{"formula": "Sc3Mn3Cr3OF23", "sg": "Fm-3m", "xc": "ML-r²SCAN+U shifted to the HSE06 gap", "direct-transition absorption onset at α = 1 × 10⁴ cm⁻¹ [eV]": 3.3}
{"formula": "monoclinic intermetallic ScRu₂", "sg": "C2/c", "xc": "ML-r²SCAN", "ε2^inter(0.75 eV)": 65}